Rough figures, taken from calculations and perturbed at random

compound & space group & case & method & remark & result \\
\hline
m-ZrO2 & - & nearest-neighbor pair of yttrium at a zirconium site and tantalum replacing a zirconium atom & approximate HSE06 & - & binding energy of the -1 complex 0.07 eV \\
HfO2 & Pca21 & C-on-O substitution in the first coordination shell of the Sr-on-Hf substitution & approximate HSE06 & - & charge-conserving binding energy for C_O(-1) + Sr_Hf(-2) → C_O–Sr_Hf(-3) -0.99 eV \\
diamond cubic Si & - & complex of a carbon atom occupying a silicon site and a chlorine atom at an interstitial site & approximate HSE06 & - & energy gain upon C_Si(0) + Cl_i(+1) → C_Si–Cl_i(+1) 0.45 eV \\
4H-SiC & - & extra, interstitial H atom beside S at a C site & approximate HSE06 & - & binding energy with pair and constituents neutral 2.25 eV \\
wurtzite GaN & P63mc & C_N substitutional defect next to As occupying one N site & approximate HSE06 & - & charge-conserving binding energy for As_N(+1) + C_N(+1) → As_N–C_N(+2) 1.1 eV \\
β-Ga2O3 & C2/m & one Ge atom in place of a host Ga atom adjacent to Ge on the Ga sublattice & approximate HSE06 & - & binding energy for all-neutral constituents -0.69 eV \\
hexagonal BN & - & vacancy of N next to interstitial H & approximate HSE06 & - & binding energy for v_N(+1) + H_i(+1) → v_N–H_i(+2) -0.16 eV \\
sinoite (Si2N2O) & - & interstitial H atom in the first coordination shell of the H_i defect & approximate HSE06 & - & binding energy of the neutral pair 4.5 eV \\
α-Al2O3 & - & aluminum vacancy beside an yttrium atom occupying an aluminum site & approximate HSE06 & Y_Al–v_Al can rearrange into a lower defect; v_Al can rearrange into a lower defect & neutral binding energy 1.3 eV \\
zinc-blende GaP & - & Cd on Ga's site next to a vacancy of Ga & approximate HSE06 & Cd_Ga–v_Ga(0) can rearrange into a lower defect; the host may rearrange around Cd_Ga–v_Ga(0); Cd_Ga–v_Ga can rearrange into a lower defect; v_Ga can rearrange into a lower defect & reaction energy gain for Cd_Ga(-1) + v_Ga(0) + h⁺ → Cd_Ga–v_Ga(0) 1.82 eV \\
HfZrO4 & Pc & tungsten on the hafnium site paired with yttrium in place of one zirconium atom, an ordered alloy & approximate HSE06 & some electrons of W_Hf–Y_Zr(-7) may be the host's own; W_Hf–Y_Zr(-7) may not be converged; some electrons of W_Hf(-6) may be the host's own; W_Hf(-6) may not be converged; the host may rearrange around W_Hf(-6) & binding energy of the complex formed via W_Hf(-6) + Y_Zr(-1) → W_Hf–Y_Zr(-7) -0.27 eV \\
α-quartz SiO2 & - & P substituting for Si beside C replacing a Si atom & approximate HSE06 & - & complex binding energy, C_Si(0) + P_Si(+1) → C_Si–P_Si(+1) 0.71 eV \\